Estimates, from a fitted model

# ML-estimated volume per atom [Å³]; ML-estimated Debye characteristic temperature [K]; ML-estimated linear thermal expansion coefficient [10⁻⁶/K]; ML-estimated melting point [kelvin]; ML-estimated enthalpy of formation [eV/atom]
CsMg9Cd4As9 is 23.8, 280, 15.8, 1375, -0.62
BaDy2MnS5 is 23.0, 260, 13.7, 1789, -2.08
SrNi2Ta0.2Nb1.8O8 is 11.66, 470, 9.9, 1898, -2.52
Ba2F2Cr2CS2 is 18.77, 270, 14.1, 1525, -2.00
C8H4BrF2Na is 12.55, 230, 32.8, 545, -0.38
Ba2Mn3As4H2O16 is 13.14, 350, 12.9, 1268, -1.99
GaBi2Te2Cl4 is 30.5, 150, 19.3, 692, -0.81
Rb2EuSnP2Se7 is 30.2, 160, 21.6, 944, -0.95